According to ML-r²SCAN+U, Rb2CoF5 (No. 47) has a predicted band gap of 2.4 eV. According to ML-r²SCAN+rVV10, La7Cu4AgSn2P7Pd (No. 8) has a compression modulus of 87 GPa. At the ML-r²SCAN+U level, CoSb2O6 (P-31m) (at 300 K) shows a lattice thermal conductivity without isotope scattering of 13 W m⁻¹ K⁻¹. At the ML-HSE level, a substitutional nickel impurity at the germanium site in GeSiS3 (No. 14) (remark: further charges may be stable) shows a (+1/0) charge transition level above the VBM of 0.1 eV.